# A fitted model's guesses for materials that may not exist (not first-principles results)

We ran ML-r2SCAN+U on the (11-20) surface of HfZnCr2O6 [R3] and found that its surface formation energy is 1.7 J/m².
When a (201) slab of lanthanum beryllium oxide (La₂Be₃O₆) [Cmmm, no. 65] is calculated with ML-r2SCAN+U+rVV10, the surface formation energy is 1.3 J/m².
When a (120) slab of Al₁₄Si₃N₁₈ [P4₂/n, no. 86] is calculated with ML-DFT (r2SCAN), the surface formation energy is 2.3 J/m².
We ran ML-RPBE on a (10-11) slab of intermetallic Hf₅Sn₃ [P6₃/mcm, no. 193] and found that its surface formation energy is 1.4 J/m².
When a (40-3) slab of Ba₂ZnAg₂TeO₃ [C2/m, no. 12] is calculated with ML-r2SCAN+rVV10, the surface formation energy is 0.7 J/m².
When the (112) surface of Ti4C2PSe [Cm] is calculated with ML-DFT (r2SCAN), the surface formation energy is 1.5 J/m².
When a (0001) slab of Zn₃CoSe₂S₂ [P-3m1, no. 164] is calculated with ML-DFT (r2SCAN), the surface formation energy is 0.4 J/m².
When a (010) slab of copper indium sulfide [Pna2₁, no. 33] is calculated with ML-r2SCAN+rVV10, the surface formation energy is 0.6 J/m².
When the (102) surface of SnGa2GeN4 [I-4] is calculated with ML-DFT (r2SCAN), the surface formation energy is 1.2 J/m².
When a (11-20) slab of hafnium tantalum silicide (HfTaSi) [P-62m, no. 189] is calculated with ML-DFT (r2SCAN), the surface formation energy is 2.5 J/m².
We ran ML-DFT (r2SCAN) on a (20-21) slab of intermetallic NbMg₂ [P6₃/mmc, no. 194] and found that its surface formation energy is 1.3 J/m².
When a (0001) slab of thallium scandium selenide (TlSc₂Se₄) [R-3m, no. 166] is calculated with ML-DFT-LDA, the surface formation energy is 0.2 J/m².